Estimated by a model fitted to DFT

When a pair made of Ni on the Ga site and Y on the Ga site (Ni_Ga–Y_Ga) in β-gallium sesquioxide [C2/m] is calculated with ML-DFT-HSE06, the binding energy of the complex (isolated defects minus complex) for Ni_Ga¹⁺ + Y_Ga⁰ -> (Ni_Ga–Y_Ga)¹⁺ is 0.09 eV. When a pair made of K on the W site and Ta on the W site (K_W–Ta_W) in 2H-tungsten(IV) sulfide [P6_3/mmc] is calculated with surrogate DFT-HSE06 (remark: shallow levels aren't counted), the (2-/3-) defect level above the top of the valence band is 1.31 eV. We ran ML-predicted DFT-HSE06 on a pair made of Be on the Al site and Na on the Al site (Be_Al–Na_Al) in cubic aluminium arsenide (remark: shallow levels aren't counted) and found that its (2-/3-) defect level above the top of the valence band is 1.28 eV. We ran estimated DFT-HSE06 on a pair made of Sc on the Sn site and Zn on the Sn site (Sc_Sn–Zn_Sn) in rutile tin(IV) oxide (remark: shallow levels aren't counted) and found that its (1-/2-) defect level above the top of the valence band is 1.62 eV.